* LiK5O2I2 [Amm2, No. 38]: ML-r²SCAN+rVV10 hole mass 4 m_e
* 2L-PbSe2: ML-r²SCAN+rVV10 (remark: this method failed a lab check) work of separation 0.34 J/m²
* ternary skutterudite Sn3Co2Se3: ML-r²SCAN hole mass 0.26 m_e
* NiH40C14N5ClO7 [Cmc21]: ML-r²SCAN+rVV10 shear modulus 7 GPa
* As2TeSe2 [Pmn2_1, No. 31], T = 300 K: ML-r²SCAN isotopically pure lattice thermal conductivity 1.1 W/(m K)
* KGa9Pd2O16 [R-3m], (0001) surface: ML-r²SCAN ionization energy 3.3 eV
* FeHf2F11 [Ibam]: ML-HSE electronic permittivity 2.4
* (100) Zn2AsN3 surface [Cmc2_1, No. 36]: ML-r²SCAN+rVV10 surface energy 1.4 J/m2